ML estimates for real and hypothetical materials (not calculations):

crystal, symmetry, system, functional, remark, result
"potassium tantalate/lead metastannate interface, (001) orientation, at the in-plane lattice constant of BiScO3", -, -, an ML model of a dielectric-dependent hybrid + spin-orbit coupling, this method failed a lab check, electron barrier from the first layer into the second -0.07 eV
Ca4F9, I4/mmm, -, ML-DFT-r2SCAN, -, hole mass 4.9 m_e
Nb4AsSe, Pmma, -, ML-r2SCAN+rVV10, -, shear modulus 58 GPa
Ag8SiS6, Pmn2_1, "Zr_Ag center, in the growth limit that most favours this defect", ML-r2SCAN+rVV10 with HSE06 band edges, further charges may be stable, formation energy with Fermi level in mid gap 1.87 eV